Q: What does ML-DFT-r2SCAN give for CaTi₂Al₂₀ intermetallic (space group Fd3̄m, No. 227)?
A: The wavelength (dip in reflectance) is 480 nm.

Task: estimate the ML-DFT-r2SCAN result for HfScSSi (space group P4/mmm, No. 123).
Answer: wavelength (dip in reflectance) 611 nm

Task: estimate the ML-r2SCAN+rVV10 result for calcium hafnium arsenide (CaHf₃As₄) (space group Pm3̄m, No. 221).
Answer: wavelength (dip in reflectance) 664 nm

Q: What does ML-DFT-r2SCAN give for Au₁₀Pt₄Sn₃Be₂Eu₉ (space group C2, No. 5)?
A: The wavelength (dip in reflectance) is 536 nm.

Task: estimate the ML-DFT-r2SCAN result for Ca4TaCrO7 (space group P21/m).
Answer: wavelength (dip in reflectance) 565 nm

Q: What does ML-DFT-r2SCAN give for calcium indium silver telluride (CaInAg₄Te₂) (space group Amm2, No. 38)?
A: The wavelength (dip in reflectance) is 531 nm.

Q: What does ML-DFT-r2SCAN give for SiNb₂ (space group Fd3̄m, No. 227)?
A: The wavelength (dip in reflectance) is 482 nm.

Q: What does ML-DFT-r2SCAN give for Pt₈Ir₂₄Sn₁₄Ga₄Ca₂₃ (space group P6̄2m, No. 189)?
A: The wavelength (dip in reflectance) is 479 nm.

Task: estimate the ML-r2SCAN+rVV10 result for WCrTe2Se2 (space group P-6m2).
Answer: wavelength (dip in reflectance) 559 nm

Task: estimate the ML-DFT-r2SCAN result for TiTa₃ intermetallic (space group Immm, No. 71).
Answer: wavelength (dip in reflectance) 506 nm

Task: estimate the ML-DFT-r2SCAN result for Nb4As3 (space group Cmcm).
Answer: wavelength (dip in reflectance) 447 nm

Q: What does ML-DFT-r2SCAN give for Sc3Hf2N4 (space group C2/m)?
A: The wavelength (dip in reflectance) is 499 nm.

Task: estimate the ML-DFT-r2SCAN result for tungsten manganese arsenide (WMnAs₂) (space group Imm2, No. 44).
Answer: wavelength (dip in reflectance) 504 nm

Q: What does ML-DFT-r2SCAN give for Zr2Cd3SiSbP6 (space group P63/mmc)?
A: The wavelength (dip in reflectance) is 562 nm.

Task: estimate the ML-DFT-r2SCAN result for Ag₁₆Ti₄Sr₇BaGe₁₂ (space group R3m, No. 160).
Answer: wavelength (dip in reflectance) 496 nm

Task: estimate the ML-r2SCAN+rVV10 result for Zr₂YBi₂ intermetallic (space group P4/mbm, No. 127).
Answer: wavelength (dip in reflectance) 475 nm